Estimates, from a fitted model

Columns: ML-estimated thermal conductivity [W/(m K)]; ML-estimated bulk modulus B [GPa]; ML-estimated volume per atom [Å³]
GaCa₃Sb₃: 1.5 41.3 29
Bi₂MnBa₄: 0.56 26.3 40
NiSr₂S₂H₂Se₂: 1.3 37.4 20
TaSe₁.₈₆Te₀.₁₄: 3.4 48.8 22
Cu₀.₄Zn₀.₆Cr₂Se₄: 2.4 76 20
Ho₁.₉₇Ni₀.₀₃O₃: 7.5 153 14.7
Ag₀.₀₄B₀.₉₆: 51 189 7.7
Tb₃Rb₂H₆Br₃O₇: 1.4 40.9 15.5